1. LiSbS2 (C2/c, No. 15): ML-r²SCAN+rVV10 energy of formation -0.80 eV per atom
2. AgCs4Br5 (I4, No. 79): ML-r²SCAN+rVV10 hole mass 6.9 m_e
3. Ga0.875Al0.125As/Al0.6875In0.3125P on a (110) Si substrate: ML-HSE06 with spin–orbit coupling (remark: this method failed a lab check) electron barrier from the first layer into the second -0.29 eV
4. Ti2Pd3 on AlGaN2(0001): ML-r2SCAN meta-GGA interface energy 0.61 J/m²